Machine-learning estimates for possibly hypothetical materials (not first-principles results):

* YZrPd2Al (I-4m2): ML-r2SCAN imaginary part of the interband dielectric function at 3 eV 10.7
* intermetallic Al$_3$Ga$_4$ (P4mm, no. 99): ML-r2SCAN imaginary part of the interband dielectric function at 3 eV 5.69
* YPd2GeSi (I4mm): ML-r2SCAN imaginary part of the interband dielectric function at 3 eV 8.4
* intermetallic La$_3$Y$_9$In$_2$Sn$_2$ (F-43m, no. 216): ML-r2SCAN imaginary part of the interband dielectric function at 3 eV 10.9